Neither calculated nor measured, every value below is a machine-learned model's estimate of what the named method would find. Some random noise has been added.

We report the ML-estimated r²SCAN relaxed interfacial work of separation for Cu(111) in contact with zircon-type HfSiO₄(101) across an interface containing 8.0 atoms of S per square nanometre (remark: not checked against measurements) as 0.4 J/m².
If you need the solute segregation energy (energy with the dopant at its preferred interface site less that with it in the semiconductor) for the Ru_i defect at the interface of Ge(001) with an overlayer of Ti₅Ge₃ (remark: an idealized interface), ML-estimated r²SCAN gives about -3.4 eV.
For reference, the ML-estimated r²SCAN relaxed work of separation for an interface holding Cl at 0.29 monolayer coverage between TiN(001) and SiC(110) (zinc blende type) (remark: not checked against measurements) is 0.4 J/m².
For a system consisting of the Hf₅Ge₃ (Mn5Si3 type)/Si(110) interface with an interstitial Hf atom (remark: an idealized interface), the ML-estimated r²SCAN best-site segregation energy (interface minus semiconductor interior) is about -3.8 eV.
For the association energy for neutral pair from neutral constituents (energy cost of separating the pair) for the Ni_i-Pt_Ge associate in zincblende Si0.5Ge0.5 (long-range-ordered alloy), the ML-estimated HSE06 value is 1.6 eV.
Checked the ML-estimated HSE06 E_b for neutral pair from neutral constituents (> 0 is attractive) for Sb on Se's site next to Si on Se's site in 2H-WSe2 (P63/mmc) and got about 0.2 eV.
For a layer of Au(001) on a substrate of Al-terminated 211 MAX-type Nb₂AlC(0001) with H at a dose of 4.0e14 cm^-2 sandwiched between them (remark: not checked against measurements), the relaxed separation energy per unit area at the ML-estimated r²SCAN level of theory is 2.1 J/m².
The short answer is that the ML-estimated HSE06 binding energy (positive if they attract) (between neutral defects) for the Ni-Ni pair (Ni<sub>i</sub>–Ni<sub>i</sub>) in hexagonal boron nitride is 2.1 eV.
Q: What is the ML-estimated r²SCAN best-site segregation energy for the S_i defect at the plane of contact between Rh₂Ge and SiGe(001) (remark: an idealized interface)? A: about -2.5 eV.
Question: For the interface between In(101) and B-type pentoxide-type Ta₂O₅(111) containing B at 1.10 monolayer coverage (remark: not checked against measurements), what is the relaxed interfacial work of separation in ML-estimated r²SCAN? Answer: 0.7 J/m².
In ML-estimated HSE06, the binding energy (positive if they attract) (between neutral defects) associated with the Ag-Mn pair (Ag_Si–Mn_i) in zinc blende GeSi (long-range-ordered alloy) is 1.9 eV.
According to ML-estimated HSE06, the vacancy-dopant cluster binding energy (amount by which the neutral cluster lies below all its isolated neutral parts) for the dopant-decorated vacancy Zn2V in diamond cubic Si (Fd-3m) equals about 3.9 eV.
